Estimates for ideal, clean interfaces

## P21/m HfSe3(001) on Ibam SiS2(110)
surrogate r2SCAN+rVV10 results
separation work: 0.19 J m-2

## P6₃/mmc Ti(101̄0) deposited on I4̄2d CuPN₂(101)
surrogate r2SCAN+rVV10 results
remark: this method failed a lab check: work of separation
separation work: 4.68 J m-2

## P42/mnm TaO2(110) on Im-3m W(110)
surrogate r2SCAN+rVV10 results
separation work: 2.87 J m-2

## P4/mmm FePt(001) deposited on P2₁3 RhSi(111)
surrogate r2SCAN+rVV10 results
separation work: 3.88 J m-2

## Fm-3m Rh(111) on P63/mmc MoTe2(0001)
surrogate r2SCAN+rVV10 results
remark: this method failed a lab check: work of separation
separation work: 1.65 J m-2

## Pnma TiSi(210) on Pna21 ZnGeN2(100)
surrogate r2SCAN+rVV10 results
remark: this method failed a lab check: work of separation
separation work: 2.29 J m-2

## Re(0001) on Ta-ended TaN(0001) (tungsten carbide structure)
surrogate r2SCAN+rVV10 results
remark: this method has passed no lab check, and failed one on pairs that react
ideal work of separation (W_sep): 6.22 J m-2

## Pbcn V₂C(111) deposited on Fm3̄m Pt(111)
surrogate r2SCAN+rVV10 results
separation work: 5.12 J m-2

## Cmcm VB(010) on Pmmn CuTe(001)
surrogate r2SCAN+rVV10 results
separation work: 2.25 J m-2

## Fddd TiSi2(111) on Cmcm YSi(010)
surrogate r2SCAN+rVV10 results
separation work: 2.16 J m-2

## Pmmn Cu₃Al(001) deposited on P3̄m1 Ta₂C(101̄0)
surrogate r2SCAN+rVV10 results
separation work: 4.2 J m-2

## 4H SiC(0001)A deposited on P4₂/nmc HfO₂(101)
surrogate r2SCAN+rVV10 results
separation work: 2.35 J m-2

## P63/mcm Sc5Si3(0001) on Fd-3m Ge(111)
surrogate r2SCAN+rVV10 results
remark: this method failed a lab check: work of separation
separation work: 2.51 J m-2

## P6̄m2 WN(101̄0) deposited on R3̄m TlBiTe₂(101̄4)
surrogate r2SCAN+rVV10 results
remark: this method failed a lab check: work of separation
separation work: 0.56 J m-2

## Pnma ZrPtGe(101) on R-3m NaTmS2(0001)
surrogate r2SCAN+rVV10 results
remark: this method failed a lab check: work of separation
separation work: 1.1 J m-2

## Fm3̄m Ca(100) deposited on I4/mcm Ir₃Si(101)
surrogate r2SCAN+rVV10 results
separation work: 2.95 J m-2

## R3̄m RbNdO₂(0001) deposited on R3̄m Bi₂Te₂S(0001)
surrogate r2SCAN+rVV10 results
separation work: 0.36 J m-2

## Pnnm PtGe₂(101) deposited on I4/mmm WSi₂(101)
surrogate r2SCAN+rVV10 results
separation work: 2.65 J m-2

## Fd3̄m ZnAl₂O₄(110) deposited on Pnma LaLuO₃(001)
surrogate r2SCAN+rVV10 results
separation work: 2.59 J m-2

## I4̄2d AgAlS₂(101) deposited on Pc Ag₂ZnSiS₄(010)
surrogate r2SCAN+rVV10 results
separation work: 0.46 J m-2

## Fm3̄m LaMg₃(100) deposited on Cmcm Y₃Ge₄(001)
surrogate r2SCAN+rVV10 results
separation work: 2.08 J m-2

## R3̄m PtCoO₂(011̄2) deposited on Pm3̄m TiIr₃(100)
surrogate r2SCAN+rVV10 results
separation work: 3.74 J m-2

## Fm-3m Rh(110) on P63/mcm Ti5Si3(10-10)
surrogate r2SCAN+rVV10 results
separation work: 6.15 J m-2

## P2₁/c MoO₂(101̄) deposited on C2/m Al₂O₃(100)
surrogate r2SCAN+rVV10 results
remark: this method failed a lab check: work of separation
separation work: 0.94 J m-2